# Neural-network predictions for possibly hypothetical materials (not first-principles results)

When tetragonal VLi15Sn4 (P4/mmm, #123) is calculated with ML-r²SCAN, the absorption of a small sphere in water (400 to 700 nm) is 17 μm²/μm³.